Machine-learning estimates for known or invented materials:

Formula	Symmetry	Case	Functional	Remark	Result
Ag3SmSe3	R-3	Se(i) migration, path: the easiest	ML-HSE06 on a learned potential's paths	-	migration barrier 0.50 eV
Tl2K3CsBr6	C2/m	-	ML-r²SCAN+rVV10	-	hole mass 4.7 m_0
interface of KxNa1−xTaO3 (x = 0.5) with SrSnO3, pseudomorphic on AgNbO3(001)	-	-	an ML model of a dielectric-dependent hybrid + spin-orbit coupling	this method failed a lab check	valence-band edge of K0.5Na0.5TaO3 above that of SrSnO3 0.44 eV
(0001)-oriented Sn4Zr9C6 surface	P-3m1	-	ML-r²SCAN	-	workfunction 5.09 eV
(203)-oriented ZnNi3 surface	Pca21	-	ML-r²SCAN	-	workfunction 4.74 eV
Ba0.5Al0.34Ga0.16O1.25 glass	-	-	ML-r²SCAN+rVV10	a learned potential made the glass	mass density ρm 4.72 g cm⁻³
antimony	R-3m	dilute Sr solute	ML-r²SCAN+rVV10	-	E_sol relative to the pure solute element -1.16 eV
hafnium zirconium scandium oxynitride glass (Zr/(Hf+Zr+Sc) = 0.14, Sc/(Hf+Zr+Sc) = 0.11, N/(N+O) = 0.5)	-	-	ML-r²SCAN	a learned potential made the glass	dielectric constant κ (static) 25.6
Al0.73La0.15Ta0.12O1.62 glass	-	-	ML-r²SCAN+rVV10	a learned potential made the glass	mass density ρm 4.61 g cm⁻³
Sr2CN2Br2	C2/m	-	ML-HSE06	-	ε∞ 3.11
Br2Ir3In5	C2/m	-	ML-r²SCAN	-	resistivity ρ at 300 K 90 μΩ·cm
amorphous La79Ga12Al9 oxide	-	-	ML-r²SCAN+rVV10	a learned potential made the glass	mass density ρm 5.93 g cm⁻³
amorphous Al38Ti34Mo28 oxide	-	-	ML-r²SCAN+rVV10	a learned potential made the glass	energy of formation -2.91 eV/atom
(110)-oriented ReTa5Sb12 surface	Cmme	-	an ML model of the study of adsorption in HSE06+D4 (starting from r²SCAN's structures)	-	E_ads of OH (HSE06+D4) -0.88 eV
CuBS2(101)/AlAs(110) junction	-	-	ML-r²SCAN+rVV10 with HSE06 band edges	-	valence-band edge of CuBS2 above that of AlAs -0.07 eV
cadmium thiogallate	I-4	-	ML-HSE06	-	ε∞ 5.13
GaSe3	P21212	-	ML-HSE06	-	estimated band gap 1.82 eV
GaHg7	P-6m2	-	ML-PBEsol	-	G-modulus 5.3 GPa
(001)-oriented Sn4Pd3IrSr2 surface	P-4m2	-	ML-r²SCAN	-	hydrogen adsorption energy calculated with the r²SCAN functional -0.20 eV
B-terminated HfB2(0001)–Pt3Sn(111) interface	-	-	ML-r²SCAN+rVV10	this method failed a lab check	work of interfacial separation per unit area 3.55 J/m²
interface of InxGa1−xAs (x = 0.375) with In0.25Al0.75As0.9375P0.0625, pseudomorphic on In0.15Ga0.85As(001)	-	-	ML-HSE06 + spin-orbit coupling	this method failed a lab check	conduction-band edge of In0.25Al0.75As0.9375P0.0625 above that of In0.375Ga0.625As 0.66 eV
amorphous SiO2/HfO2 with an oxide layer of 75% Ho and 25% Nb	-	-	ML-r²SCAN	a learned potential made the glass; this method failed a lab check; the HfO2 is largely crystalline	Vth change -0.228 V
silicon yttrium oxynitride glass (Y/(Si+Y) = 0.27, N/(N+O) = 0.07)	-	-	an ML model of a learned potential	-	ρ_mass 3.10 g cm⁻³
glassy Ni0.56Fe0.26B0.18	-	-	ML-r²SCAN	a learned potential made the glass; the modulus is about 15% above a fully relaxed glass's	modulus of elasticity in tension 141 GPa